Compound  Method  Dens. [g/cm3]
a-Y₀.₅₆Si₀.₂₆Al₀.₁₈Ox  an ML model of a learned potential  4.17
a-Se₀.₅₆As₀.₃₃Ta₀.₁₁  an ML model of a learned potential  4.58
amorphous silicon magnesium yttrium oxynitride (Si₀.₅₄Mg₀.₂₇Y₀.₁₉O₁.₁₂₉N₀.₃₃₇)  an ML model of a learned potential  3.29
a-La₀.₆₆Si₀.₂₉Ti₀.₀₅Ox  an ML model of a learned potential  5.24